Surrogate-model predictions for real and hypothetical materials:

Calculations on a dilute In solute in Ru [Fm-3m] with ML-r²SCAN yield a solution energy relative to the elemental solute of 0.81 eV.

Calculations on trigonal Li$_{3}$Nb$_{6}$In$_{6}$Cu$_{3}$O$_{22}$ [#143] with ML-r2SCAN+U (remark: without LO-TO splitting) yield a highest Γ-point phonon frequency of 851 cm^-1.

With ML-r2SCAN and r2SCAN+rVV10, we obtain for monoclinic K$_{3}$Pu$_{2}$NpSe$_{6}$S [#13] an ε$_{∞}$ of 6.23.

Calculations on hexagonal Al$_{16}$TlCu$_{7}$Sb$_{8}$O$_{48}$ [#193] with ML-HSE yield an estimated energy band gap of 2.24 eV.

Calculations on monoclinic NbCoCuO$_{5}$ [#12] (at 300 K) with ML-r2SCAN+U yield a monoisotopic lattice thermal conductivity of 8.3 W/m·K.

Calculations on a Ge-on-Y substitution in monoclinic Y$_{2}$Se$_{3}$ [#12] (in the growth that favours it most) with ML-r2SCAN+rVV10 with HSE06 band edges (remark: further charges may be stable) yield a defect formation energy at mid-gap of 1.07 eV.

Calculations on orthorhombic BaInON [#26] with ML-r²SCAN yield an isotropic average of the lattice thermal conductivity tensor at room temperature without isotopic disorder (phonon Boltzmann equation, r2SCAN meta-GGA) of 3.7 W/m·K.

Calculations on a Li-on-Mg substitution in orthorhombic Mg$_{2}$SiO$_{4}$ [#74] with an ML model of the study of a defect (r2SCAN, against HSE06's band edges, with one trapped carrier's self-interaction removed) (remark: further charges may be stable) yield a formation energy of the defect with the Fermi level at mid-gap, under growth conditions that favour it of -0.20 eV.